# Approximate values from a learned model

Sr2YScTe5 (space group Cmc21) (temp. 300 K) was studied in ML-r²SCAN+rVV10, where its mode-heat-capacity-weighted average anharmonic linewidth as a percentage of frequency equals 2.36.

Within ML-DFT (r2SCAN), MgSc2S4 thiospinel (temp. 300 K) is found to have a mode-heat-capacity-weighted average anharmonic linewidth as a percentage of frequency of 1.15.

In2GaVO6 (space group R3) (temp. 300 K) was studied in ML-r²SCAN+U, where its mode-heat-capacity-weighted average anharmonic linewidth as a percentage of frequency equals 2.31.

Within ML-r²SCAN+rVV10, SrAs2O2F8 (space group P-1) (temp. 300 K) is found to have a mode-heat-capacity-weighted average anharmonic linewidth as a percentage of frequency of 4.31.

Within ML-DFT (r2SCAN), C16H12BrNO3 (space group P-1) (temp. 300 K) is found to have a mode-heat-capacity-weighted average anharmonic linewidth as a percentage of frequency of 4.17.

CaCoWO4 (space group Imma) (temp. 300 K) was studied in ML-r²SCAN+U, where its mode-heat-capacity-weighted average anharmonic linewidth as a percentage of frequency equals 2.67.

Within ML-DFT (r2SCAN), Hf2N2S (space group P-3m1) (temp. 300 K) is found to have a mode-heat-capacity-weighted average anharmonic linewidth as a percentage of frequency of 1.03.

Na3AlAs2 (space group Ibam) (temp. 300 K) was studied in ML-DFT (r2SCAN), where its mode-heat-capacity-weighted average anharmonic linewidth as a percentage of frequency equals 4.90.

Within ML-r²SCAN+U, Sc2Mn3O8 (space group P2/c) (temp. 300 K) is found to have a mode-heat-capacity-weighted average anharmonic linewidth as a percentage of frequency of 1.79.

Within ML-r²SCAN+rVV10, ordered Hg0.75Zn0.25Te (space group I-42m) (temp. 300 K) is found to have a mode-heat-capacity-weighted average anharmonic linewidth as a percentage of frequency of 6.66.

Ba2Sr2Be3Zn3O16 (space group P63mc) (temp. 300 K) was studied in ML-DFT (r2SCAN), where its mode-heat-capacity-weighted average anharmonic linewidth as a percentage of frequency equals 4.48.

Within ML-DFT (r2SCAN), Ca4Ga6O12S (space group I-43m) (temp. 300 K) is found to have a mode-heat-capacity-weighted average anharmonic linewidth as a percentage of frequency of 2.38.

Within ML-DFT (r2SCAN), Ba5Au2O8 (space group I4/mmm) (temp. 300 K) is found to have a mode-heat-capacity-weighted average anharmonic linewidth as a percentage of frequency of 3.86.

Within ML-r²SCAN+rVV10, Rb2AgAuI6 (space group I4/mmm) (at 300 K) is found to have a mode-heat-capacity-weighted average anharmonic linewidth as a percentage of frequency of 7.90.

Cs2SnTe3 (space group P21/c) (temp. 300 K) was studied in ML-r²SCAN+rVV10, where its mode-heat-capacity-weighted average anharmonic linewidth as a percentage of frequency equals 6.36.

Within ML-r²SCAN+U, CoGaCrO4 (space group Imma) (temp. 300 K) is found to have a mode-heat-capacity-weighted average anharmonic linewidth as a percentage of frequency of 0.83.